Within ML-r2SCAN with HSE06's shift, SiZnOx glass (Si:Zn = 74:26) (remark: a learned potential made the glass; this method failed a lab check) is found to have a predicted optical band gap (Tauc) of 4.90 eV.
Within ML-r2SCAN with HSE06's shift, Si–Sb–Te glass (28 at.% Si, 31 at.% Sb and 41 at.% Te) (remark: a learned potential made the glass; this method failed a lab check) is found to have a predicted optical band gap (Tauc) of 0.66 eV.
Within ML-r2SCAN with HSE06's shift, SiPSrOx glass (Si:P:Sr = 53:30:17) (remark: a learned potential made the glass; this method failed a lab check) is found to have a predicted optical band gap (Tauc) of 7.17 eV.
aluminum gallium oxide glass (Ga/(Al+Ga) = 0.48) was studied in ML-r2SCAN with HSE06's shift (remark: a learned potential made the glass; this method failed a lab check), where its predicted optical band gap (Tauc) equals 4.12 eV.